Surrogate-model predictions

At the ML-r2SCAN+rVV10 level, an Ag<sub>3</sub>PSe<sub>4</sub>(010) [Pmn2<sub>1</sub>]/InSe(0001) [P6<sub>3</sub>/mmc] junction shows an interface separation energy of 0.3 J m-2.
According to ML-r2SCAN+rVV10, a ZrO<sub>2</sub>(100) [P4<sub>2</sub>/nmc]/MoO<sub>3</sub>(100) [Pnma] junction has an interface separation energy of 0.6 J m-2.
According to ML-r2SCAN+rVV10, an IrO<sub>2</sub>(101) [P4<sub>2</sub>/mnm]/Ti<sub>8</sub>C<sub>5</sub>(0001) [R-3m] junction has an interface separation energy of 6.6 J m-2.
According to ML-r2SCAN+rVV10, a PdCu<sub>3</sub>(110) [Pm-3m]/Gd<sub>2</sub>Ti<sub>2</sub>O<sub>7</sub>(110) [Fd-3m] junction (remark: this method failed a lab check: work of separation) has an interface separation energy of 1.1 J m-2.
According to ML-r2SCAN+rVV10, a TaN(10-10) [P-6m2]/CuAl<sub>2</sub>(211) [I4/mcm] junction has an interface separation energy of 1.8 J m-2.
At the ML-r2SCAN+rVV10 level, P63/mmc Ru(0001) on C2/m Pt3Si(11-1) shows an interface separation energy of 4.7 J m-2.
According to ML-r2SCAN+rVV10, Pt(001) on a VB(101) substrate (remark: this method has passed no lab check, and failed one on pairs that react) has a work of interfacial separation per unit area of 4.9 J m-2.
At the ML-r2SCAN+rVV10 level, a PtCoO<sub>2</sub>(11-20) [R-3m]/BaPd(010) [Cmcm] junction shows an interface separation energy of 2.2 J m-2.
According to ML-r2SCAN+rVV10, a Co<sub>2</sub>FeAl(111) [Fm-3m]/NiSb(0001) [P6<sub>3</sub>/mmc] junction has an interface separation energy of 4.9 J m-2.
According to ML-r2SCAN+rVV10, an AlSb(110) [F-43m]/Ca<sub>4</sub>As<sub>2</sub>O(001) [I4/mmm] junction has an interface separation energy of 0.6 J m-2.
At the ML-r2SCAN+rVV10 level, a BaTe<sub>2</sub>(112) [I4/mcm]/Ag<sub>3</sub>AsS<sub>4</sub>(110) [Pmn2<sub>1</sub>] junction shows an interface separation energy of 0.6 J m-2.
At the ML-r2SCAN+rVV10 level, a Cu(110) [Fm-3m]/ZnAl<sub>2</sub>S<sub>4</sub>(110) [Fd-3m] junction (remark: this method failed a lab check: work of separation) shows an interface separation energy of 1.3 J m-2.
At the ML-r2SCAN+rVV10 level, a NbN(100) [Fm-3m]/TlI(001) [Cmcm] junction (remark: this method failed a lab check: work of separation) shows an interface separation energy of 0.7 J m-2.
According to ML-r2SCAN+rVV10, I-42m Zr3GeO8(001) on P21 HfZrO4(001) [ferroelectric hafnia (100)] has an interface separation energy of 3.4 J m-2.
At the ML-r2SCAN+rVV10 level, a CaAg(010) [Cmcm]/RuB<sub>2</sub>(100) [Pmmn] junction shows an interface separation energy of 2.8 J m-2.
At the ML-r2SCAN+rVV10 level, I4/mmm WSi2(101) on P-6m2 NbN(10-10) shows an interface separation energy of 2.5 J m-2.
At the ML-r2SCAN+rVV10 level, a TaNi<sub>3</sub>(010) [Pmmn]/Re(0001) [P6<sub>3</sub>/mmc] junction shows an interface separation energy of 5 J m-2.
According to ML-r2SCAN+rVV10, a TiSi(110) [Pnma]/LiNbO<sub>2</sub>(0001) [P6<sub>3</sub>/mmc] junction (remark: this method failed a lab check: work of separation) has an interface separation energy of 0.9 J m-2.
At the ML-r2SCAN+rVV10 level, an Y<sub>2</sub>C(0001) [R-3m]/Co<sub>2</sub>MnSi(110) [Fm-3m] junction shows an interface separation energy of 3.1 J m-2.
At the ML-r2SCAN+rVV10 level, Os(0001) on a MoO<sub>3</sub>(100) substrate (remark: this method failed a lab check: a work of adhesion's change between two substrates) shows a work of interfacial separation per unit area of 1.2 J m-2.
At the ML-r2SCAN+rVV10 level, a TiC(100) [Fm-3m]/Ti<sub>8</sub>C<sub>5</sub>(01-12) [R-3m] junction shows an interface separation energy of 4.5 J m-2.
At the ML-r2SCAN+rVV10 level, P42/mnm TiO2(110) on Fmmm Cs2P3(111) shows an interface separation energy of 0.6 J m-2.
According to ML-r2SCAN+rVV10, a BiInO<sub>3</sub>(010) [Pna2<sub>1</sub>]/LaOF(001) [P4/nmm] junction has an interface separation energy of 1.3 J m-2.
At the ML-r2SCAN+rVV10 level, a HfIr<sub>3</sub>(110) [Pm-3m]/ZrMo<sub>2</sub>(100) [Fd-3m] junction shows an interface separation energy of 5.9 J m-2.